Rough figures, taken from calculations and perturbed at random

## zinc-blende GaAs, complex formed by silicon incorporated on the arsenic sublattice and silicon incorporated on the arsenic sublattice (SiAs–SiAs)
approximate HSE results
(1-/2-) level relative to the valence band maximum: 0.63 eV

## 4H-SiC [P63mc], complex formed by fluorine incorporated on the carbon sublattice and fluorine in an interstitial position (F_C–F_i)
approximate HSE results
remark: at or just beyond a band edge in HSE06
(0/1-) level relative to the valence band maximum: 3.21 eV

## hafnon (HfSiO4), complex formed by a hafnium vacancy and an oxygen vacancy (VHf–VO)
approximate HSE results
(2-/3-) level relative to the valence band maximum: 4.47 eV

## h-BN [P63/mmc], N on B's site next to interstitial H
approximate HSE results
remark: some electrons of N_B–H_i(-3) may be the host's own; N_B–H_i(-3) may not be converged
(2-/3-) level relative to the valence band maximum: 4.66 eV

## monoclinic Ga2O3, complex formed by titanium incorporated on the gallium sublattice and hydrogen in an interstitial position (Ti_Ga–H_i)
approximate HSE results
remark: at or just beyond a band edge in HSE06
(1+/1-) level relative to the valence band maximum: 4.94 eV

## monoclinic HfO2, complex formed by strontium incorporated on the hafnium sublattice and yttrium incorporated on the hafnium sublattice (SrHf–YHf)
approximate HSE results
remark: the host may rearrange around Sr_Hf–Y_Hf(0); the host may rearrange around Sr_Hf–Y_Hf(-1)
(0/1-) level relative to the valence band maximum: 0.41 eV

## monoclinic ZrO2, complex formed by calcium incorporated on the zirconium sublattice and an oxygen vacancy (CaZr–VO)
approximate HSE results
remark: the host may rearrange around Ca_Zr–v_O(+2); a lower state of Ca_Zr–v_O(+2) may be missing
(2+/0) level relative to the valence band maximum: 1.35 eV

## indium gallium zinc oxide (InGaZnO4) [P2/m], complex formed by lithium incorporated on the zinc sublattice and a zinc antisite on the gallium site (LiZn–ZnGa), chemically ordered alloy
approximate HSE results
(1-/2-) level relative to the valence band maximum: 0.75 eV

## wurtzite GaN [P63mc], complex formed by carbon incorporated on the gallium sublattice and tin incorporated on the gallium sublattice (CGa–SnGa)
approximate HSE results
(2+/0) level relative to the valence band maximum: 1.55 eV

## Si2N2O [Cmc21], O on N's site next to interstitial H
approximate HSE results
remark: the host may rearrange around O_N–H_i(-2)
(0/2-) level relative to the valence band maximum: 5.75 eV

## α-Al2O3 [R-3c], complex formed by an oxygen vacancy and an oxygen vacancy (VO–VO)
approximate HSE results
(1+/0) level relative to the valence band maximum: 4.4 eV

## ZrSiO4 [I41/amd], complex formed by an oxygen vacancy and an oxygen vacancy (VO–VO)
approximate HSE results
(1+/0) level relative to the valence band maximum: 3.99 eV